Approximate values from a learned model for possibly hypothetical materials (not simulated directly).

YAl4N5 (Pmn21) | ML-DFT (r2SCAN) | G: 91 GPa
orthorhombic In$_3$Hf$_2$Mg (Cmmm) | ML-DFT (r2SCAN) | G: 55 GPa